## Ga2MnP (Fm-3m)
ML-DFT (r2SCAN) results
net magnetic moment μ: 0.000 Bohr magnetons per atom